Estimated by a model fitted to DFT

{"formula": "m-HfO2", "case": "Nb–Hf complex (Nb_Hf–Hf_i)", "xc": "estimated HSE06 hybrid DFT", "remark": "shallow levels aren't counted", "E(1−/2−) - E_VBM [eV]": 5.42}
{"formula": "rutile TiO2", "case": "N–Si complex (NO–SiTi)", "xc": "ML-HSE06 hybrid DFT", "remark": "shallow levels aren't counted", "E(7+/5+) - E_VBM [eV]": 0.65}